Rb2Pu(PO4)2 [P-3, no. 147]
functional: ML-HSE06
estimated bandgap: 3.3 eV

LaWO4Br [C2/m, no. 12]
functional: ML-r²SCAN
r2SCAN electronic dielectric constant: 3.5

a-Ge7Se45Te48
functional: ML-r2SCAN+rVV10
remark: a learned potential made the glass
ρ: 5.1 g cm⁻³

Re (0001) coating on ThO2 (111)
functional: ML-r2SCAN+rVV10 with HSE06 band edges
n-type Schottky barrier: 2.3 eV

a-Ge0.94Hf0.06O2
functional: ML-r²SCAN
remark: a learned potential made the glass
static dielectric constant ε_0: 6.2

NiAl (110) coating on MgTiO3 (10−14)
functional: ML-r2SCAN+rVV10
remark: this method failed a lab check
interfacial cleavage energy: 1.0 J/m2

BaGaMn [P63/mmc, no. 194], (10-14) surface plane
functional: ML-r²SCAN
E_surf: 0.6 J/m2

BaLa2MnS5 [I4/mcm, no. 140], for T = 300 K
functional: ML-r2SCAN+rVV10
lattice thermal conductivity without isotope scattering: 1.3 W/mK

RbPuO3Cl [P21/m, no. 11], (012) surface plane, from the bulk band edges
functional: ML-HSE06
ionisation energy: 7.1 eV

Al2Se3 [Cc], Cr on Al's site
functional: ML-r2SCAN with HSE06 band edges
remark: further charges may be stable
transition level ε(+/0) measured from the VBM: 0.4 eV

W [Im-3m], dilute Bi solute
functional: ML-r²SCAN
ΔH_sol (elemental solute reference): 4.0 eV

RaHgF4 [C2/c, no. 15]
functional: ML-HSE06
estimated bandgap: 4.4 eV

Ru4Ga3Ge [P4/mmm], (110) surface
functional: ML-r²SCAN
work function Φ: 4.8 eV

Nd2ZrNbO6 [P21/c, no. 14], (101) surface plane
functional: ML-r²SCAN
E_surf: 1.3 J/m2

Ba3Bi2(VO4)4 [C2/c, no. 15]
functional: ML-r²SCAN
estimated bandgap: 3.4 eV

Y4CuN [P4/mmm, no. 123]
functional: ML-r²SCAN
estimated bandgap: 0.0 eV

Pm-3m FeCo(110) on P4mm PbTiO3(210), fit 2
functional: ML-r2SCAN+rVV10 with HSE06 band edges
remark: this method failed a lab check
n-type Schottky barrier: 0.8 eV

Cu2SnO4 [P4122, no. 91], (001) surface plane, from the bulk band edges
functional: ML-r²SCAN
ionisation energy: 5.9 eV

a-Al0.51Si0.49OxNy (N/(N+O) = 0.08)
functional: ML-r²SCAN
remark: a learned potential made the glass
formation energy per atom: -2.8 eV per atom

KBa2TcO6 [P21/c, no. 14], (110) surface plane, from the bulk band edges
functional: ML-r²SCAN
ionisation energy: 4.4 eV

NbNi7 [P-6m2], (30-31) surface
functional: ML-r²SCAN
E_surf: 2.4 J/m2

Ga7InSb8 [Cm, no. 8], interstitial Ga
functional: ML-HSE06
remark: further charges may be stable
transition level ε(+/0) measured from the VBM: 0.7 eV

TaHfGaN [P3m1]
functional: ML-r²SCAN
G-modulus: 104 GPa

CsFeTe2 [I-4m2], (114) surface
functional: ML-r2SCAN+rVV10
ionisation energy: 4.1 eV

amorphous P10Se81Te9
functional: ML-r2SCAN with HSE06's shift
remark: a learned potential made the glass; this method failed a lab check
estimated Tauc gap: 1.2 eV

hexagonal Be (0001) on tetragonal Mo2N (100)
functional: ML-r2SCAN+rVV10
remark: this method failed a lab check
work of separation (WoS): 3.2 J/m2

SrCaS2 [P4/mmm]
functional: ML-r2SCAN+rVV10
bulk modulus B: 58 GPa

V3Pt on 4H-SiC(000-1)
functional: ML-r2SCAN with HSE06 band edges
remark: this method failed a lab check
n-type Schottky barrier: 1.2 eV

YbSn8O6 [P1, no. 1], (-111) surface plane
functional: ML-r²SCAN
work function Φ: 4.1 eV

a-Ti0.54B0.46OxNy (N/(N+O) = 0.06)
functional: ML-r²SCAN
remark: a learned potential made the glass
static dielectric constant ε_0: 15

Sn (elemental tin) [I41/amd, no. 141], dilute Al dopant
functional: ML-r²SCAN
ΔH_sol (elemental solute reference): 0.4 eV

K (110) coating on MoO3 (100)
functional: ML-r2SCAN+rVV10
remark: this method failed a lab check
interfacial cleavage energy: 1.7 J/m2